Output of a DFT surrogate for possibly hypothetical materials (not calculations):

Formula, Space group, Functional, Remark, Result
"amorphous CuSiNH (atomic ratio Cu:Si:N:H = 71:9:6:14, 2.250 g/cc)", -, ML-r²SCAN+rVV10, a learned potential made the glass, per-atom formation energy 0.2 eV atom⁻¹
Ta₃FeMo₃Au₄ intermetallic, Cmcm, ML-r²SCAN, -, ħω_p 3.1 eV